Compound & Space group & Theory & Valence-band spin splitting Δ_v [meV] \\
\hline
triclinic Cs21BiIBr9O7 & P1, #1 & ML-r2SCAN with spin–orbit coupling & 1.98 \\
monoclinic AgKSc2O4 & C2/m, #12 & ML-r2SCAN with spin–orbit coupling & 0.00 \\
orthorhombic Th3Cd2H6Br4F6 & Pmm2, #25 & ML-r2SCAN with spin–orbit coupling & 9.06 \\
monoclinic SrS2F10 & C2/c, #15 & ML-r2SCAN with spin–orbit coupling & 0.00 \\
triclinic Ge8H6ClN3O & P-1, #2 & ML-r2SCAN with spin–orbit coupling & 0.00 \\
cubic Ni4B6O12S & I-43m, #217 & ML-r2SCAN with spin–orbit coupling & 0.00 \\
KSb4F13 & I4/m & ML-r2SCAN with spin–orbit coupling & 0.00 \\
monoclinic Ca5PbAuS2Cl13 & P2_1/c, #14 & ML-r2SCAN with spin–orbit coupling & 0.00 \\
monoclinic Tl3AgCr4O14 & C2/c, #15 & ML-r2SCAN with spin–orbit coupling & 0.00 \\
ZrMoO4 & P2/c & ML-r2SCAN with spin–orbit coupling & 0.00 \\
CsNa3K2I6 & C2/m & ML-r2SCAN with spin–orbit coupling & 0.00 \\
trigonal ZnPtSO6 & P-31c, #163 & ML-r2SCAN with spin–orbit coupling & 0.00 \\
triclinic C5H4KNO3S & P-1, #2 & ML-r2SCAN with spin–orbit coupling & 0.00 \\
orthorhombic Li3Sr2TaP4 & Pnnm, #58 & ML-r2SCAN with spin–orbit coupling & 0.00 \\
triclinic MgFe3Ag3Se3O4 & P-1, #2 & ML-r2SCAN with spin–orbit coupling & 0.00 \\
InAl3P4 & P-43m & ML-r2SCAN with spin–orbit coupling & 0.04 \\
monoclinic Ca2Sn3O8 & C2/m, #12 & ML-r2SCAN with spin–orbit coupling & 0.00 \\
CsCuH5Br & P1 & ML-r2SCAN with spin–orbit coupling & 5.64 \\
monoclinic Na2La2PtO6 & C2, #5 & ML-r2SCAN with spin–orbit coupling & 32.08 \\
trigonal RbLiPtCl6 & P312, #149 & ML-r2SCAN with spin–orbit coupling & 53.45 \\
BeCaF4 & P21/m & ML-r2SCAN with spin–orbit coupling & 0.00 \\
orthorhombic Cs2TeO4 & Pnma, #62 & ML-r2SCAN with spin–orbit coupling & 0.00 \\
triclinic Ge17H11Cl2N3O & P-1, #2 & ML-r2SCAN with spin–orbit coupling & 0.00 \\
orthorhombic CaVO2(SeO3)F & Pnna, #52 & ML-r2SCAN with spin–orbit coupling & 0.00 \\